Surrogate-model predictions for materials that may not exist

Ba<sub>3</sub>Mg<sub>4</sub> [I4/mmm, #139]; ML-r2SCAN; smallest principal plasma frequency: 2.27 eV